Machine-learning estimates (not first-principles results).

With ML-RPBE, we obtain for the (010) surface of CaIn11Sb2Pt8 in Cmcm a DFT-RPBE OH adsorption energy of -0.37 eV.